Estimates for ideal, clean interfaces

{"compound": "NbSi2(0001)/ZrRh3(111) stack", "method": "surrogate r2SCAN+rVV10", "interface separation energy [J/m²]": 4.99}
{"compound": "Mg(0001)/Sr3SiO5(110) stack", "method": "surrogate r2SCAN+rVV10", "remark": "this method failed a lab check: work of separation", "interface separation energy [J/m²]": 0.71}
{"compound": "Cu3Au(100)/ZrGe(110) stack", "method": "surrogate r2SCAN+rVV10", "interface separation energy [J/m²]": 2.86}
{"compound": "ZnSnP2(101)/SrMoO4(101) stack", "method": "surrogate r2SCAN+rVV10", "interface separation energy [J/m²]": 0.53}
{"compound": "LaMg3(110)/Mo2GaC(10-10) stack", "method": "surrogate r2SCAN+rVV10", "interface separation energy [J/m²]": 2.31}
{"compound": "LaPt2(100)/Ti9Se2(010) stack", "method": "surrogate r2SCAN+rVV10", "interface separation energy [J/m²]": 2.53}
{"compound": "Ta5Si3(110)/TbNiSb(110) stack", "method": "surrogate r2SCAN+rVV10", "remark": "this method failed a lab check: work of separation", "interface separation energy [J/m²]": 3.04}
{"compound": "W5Si3(100)/B(01-12) stack", "method": "surrogate r2SCAN+rVV10", "remark": "this method failed a lab check: work of separation", "interface separation energy [J/m²]": 3.34}
{"compound": "Os(0001) bonded to NbN(001) (rock salt structure)", "method": "surrogate r2SCAN+rVV10", "remark": "this method has passed no lab check, and failed one on pairs that react", "work of interfacial separation per unit area [J/m²]": 3.81}
{"compound": "P213 RhSi(110) on R-3m CuRhO2(10-14)", "method": "surrogate r2SCAN+rVV10", "remark": "this method failed a lab check: work of separation", "interface separation energy [J/m²]": 2.63}
{"compound": "TaN(10-11) [P-6m2]/Ge(100) stack", "method": "surrogate r2SCAN+rVV10", "remark": "this method failed a lab check: work of separation", "interface separation energy [J/m²]": 2.72}
{"compound": "P63/mmc Ti3Al(10-10) on P-6m2 TaN(10-10)", "method": "surrogate r2SCAN+rVV10", "interface separation energy [J/m²]": 3.81}